Surrogate-model predictions

Q: What does ML-estimated r2SCAN+rVV10 give for P6_3/mmc PtSn (10-11) grown on Fm-3m Mg2Si (111) (remark: this method failed a lab check: work of separation)?
A: The work of separation W_sep is 2.37 J/m2.

Task: estimate the ML-estimated r2SCAN+rVV10 result for P4/mmm TiAl (110) grown on P4_2/mnm IrO2 (110).
Answer: work of separation W_sep 4.63 J/m2

Task: estimate the ML-estimated r2SCAN+rVV10 result for I4_1md NbAs (101) grown on Pnnm FeAs2 (001) (remark: this method failed a lab check: work of separation).
Answer: work of separation W_sep 2.67 J/m2

Task: estimate the ML-estimated r2SCAN+rVV10 result for I41/amd YSi2(103) on P63/mmc Tm(0001).
Answer: work of separation W_sep 2.7 J/m2

Q: What does ML-estimated r2SCAN+rVV10 give for Cmce CoGe2(111) on Pm-3m ZrRu(111)?
A: The work of separation W_sep is 3.88 J/m2.

Q: What does ML-estimated r2SCAN+rVV10 give for Pa-3 PdSb2 (110) grown on Pnnm CaBr2 (110) (remark: this method failed a lab check: work of separation)?
A: The work of separation W_sep is 0.48 J/m2.

Q: What does ML-estimated r2SCAN+rVV10 give for Pn-3m Ag2O (100) grown on P-42_1m BaS3 (001)?
A: The work of separation W_sep is 1.09 J/m2.

Q: What does ML-estimated r2SCAN+rVV10 give for C2 Ni5Ge3(100) on F-43m ZrCoBi(110) (remark: this method failed a lab check: work of separation)?
A: The work of separation W_sep is 2.83 J/m2.

Task: estimate the ML-estimated r2SCAN+rVV10 result for P63/mmc Ti(0001) on R-3m BaTiF6(10-10) (remark: this method failed a lab check: work of separation).
Answer: work of separation W_sep 1.15 J/m2

Q: What does ML-estimated r2SCAN+rVV10 give for F-43m AlP(110) on Immm K2PtS2(001)?
A: The work of separation W_sep is 0.28 J/m2.

Q: What does ML-estimated r2SCAN+rVV10 give for the Na2O (111)/Al3Sc (111) interface (remark: this method failed a lab check: a work of adhesion's change between two substrates)?
A: The work of separation W_sep is 0.45 J/m2.

Task: estimate the ML-estimated r2SCAN+rVV10 result for P63/mmc PtSn(10-11) on Imma Zn2SnO4(001) [spinel (100)] (remark: this method failed a lab check: work of separation).
Answer: work of separation W_sep 1.64 J/m2

Q: What does ML-estimated r2SCAN+rVV10 give for Sr(111) on Ti-ended Ti2GaC(0001) (211 MAX structure) (remark: this method has passed no lab check, and failed one on pairs that react)?
A: The work of separation W_sep is 1.89 J/m2.

Q: What does ML-estimated r2SCAN+rVV10 give for I4/mmm TaNi2 (110) grown on Fm-3m K2O (111) (remark: this method failed a lab check: work of separation)?
A: The work of separation W_sep is 1.71 J/m2.

Q: What does ML-estimated r2SCAN+rVV10 give for Im-3m Fe (110) grown on P6_3/mmc Lu (0001)?
A: The work of separation W_sep is 3.96 J/m2.

Task: estimate the ML-estimated r2SCAN+rVV10 result for P-43m Cu3VSe4(100) on Pnma CaSnO3(010).
Answer: work of separation W_sep 1 J/m2

Task: estimate the ML-estimated r2SCAN+rVV10 result for Pbam Ru5Si3(110) on F-43m InSb(110) (remark: this method failed a lab check: work of separation).
Answer: work of separation W_sep 2.42 J/m2

Task: estimate the ML-estimated r2SCAN+rVV10 result for P63/mmc Na3Sb(10-10) on Pnma YAlO3(110).
Answer: work of separation W_sep 1.06 J/m2

Task: estimate the ML-estimated r2SCAN+rVV10 result for P4/mmm PdHg(101) on Fm-3m Rh(111).
Answer: work of separation W_sep 3.06 J/m2

Q: What does ML-estimated r2SCAN+rVV10 give for I4/mmm SrO2 (001) grown on P-43m Cu3VSe4 (100)?
A: The work of separation W_sep is 0.58 J/m2.

Q: What does ML-estimated r2SCAN+rVV10 give for Fm-3m LiBr (100) grown on P4_2/nmc HfO2 (100)?
A: The work of separation W_sep is 0.92 J/m2.

Q: What does ML-estimated r2SCAN+rVV10 give for Fm-3m TiC(100) on P-3m1 SrMg2As2(10-11) (remark: this method failed a lab check: work of separation)?
A: The work of separation W_sep is 0.7 J/m2.

Q: What does ML-estimated r2SCAN+rVV10 give for P6/mmm AlB2(10-11) on Pm-3m ThRh3(110)?
A: The work of separation W_sep is 4.4 J/m2.

Q: What does ML-estimated r2SCAN+rVV10 give for R-3m NaErS2 (10-14) grown on Fm-3m LiH (100)?
A: The work of separation W_sep is 0.5 J/m2.